Surrogate-model predictions

When tetragonal Sn(110) on a tetragonal NbP(101) substrate is calculated with ML-r2SCAN+rVV10, the interfacial work of separation is 1.9 J/m².